# Values estimated by a neural network for known or invented materials (not simulated directly)

Calculations on the (001) face of calcium metaniobate (No. 14) (from the bulk band edges) with ML-DFT (r2SCAN) yield an ionization potential of 7.42 eV.
With ML-hybrid DFT (HSE06), we obtain for the (10-11) surface of LiAsSe2 (R-3m) (from the bulk band edges) an ionization potential of 5.02 eV.
Calculations on the (11-20) face of rubidium niobate (No. 186) (from the bulk band edges) with ML-DFT (r2SCAN) yield an ionization potential of 6.72 eV.
Calculations on the (001) face of WNiBiNaO6 (No. 4) (from the bulk band edges) with ML-hybrid DFT (HSE06) yield an ionization potential of 6.01 eV.
Calculations on the (10-10) face of Nb12ZrSr3Na2O36 (No. 182) (from the bulk band edges) with ML-DFT (r2SCAN) yield an ionization potential of 7.29 eV.
With ML-DFT (r2SCAN), we obtain for the (10-12) face of LuYO4 (No. 156) (from the bulk band edges) an ionization potential of 5.55 eV.
With ML-hybrid DFT (HSE06), we obtain for the (321) surface of LaAl3Te6 (I422) (from the bulk band edges) an ionization potential of 5.83 eV.
Calculations on the (010) face of lithium metatantalate (No. 31) (from the bulk band edges) with ML-hybrid DFT (HSE06) yield an ionization potential of 7.67 eV.
With ML-r2SCAN+rVV10, we obtain for the (110) surface of BaYCuTe3 (Cmcm) (from the bulk band edges) an ionization potential of 4.49 eV.
Calculations on the (001) surface of Gd8Ti4O19 (P-1) (from the bulk band edges) with ML-hybrid DFT (HSE06) yield an ionization potential of 3.16 eV.
With ML-hybrid DFT (HSE06), we obtain for the (11-1) face of CuCaBaO3 (No. 12) (from the bulk band edges) an ionization potential of 4.02 eV.
With ML-hybrid DFT (HSE06), we obtain for the (101) face of PaCl4F (No. 87) (from the bulk band edges) an ionization potential of 9.05 eV.